Estimates, from a fitted model

# ML-estimated dielectric constant
Ba0.95Ca0.05GeO3 | 10.7
PO2F (Pm-3m) | 5.1
Cs4KCaNi2I11 | 6.9
F | 2.82
F4Ir | 4.78
Zn4CsSbO7 | 10.7
Al0.58Sc0.42N | 20.7
Ti2Cs7I14Br9 | 8.8
CoO7Sr2Ti2 | 24.8
Li0.02Ag0.98CoO2.058 | 11.1
NbLaSr2O6 | 32.7
Li1.59Rb0.41MoO4 | 5.9
Be0.7Mg0.3O | 8.4
Al2C2O7 | 6.0
Ho3Tb2Ge3Sb3O21 | 12.8
Zn6Dy2Hf4Se17 | 18.7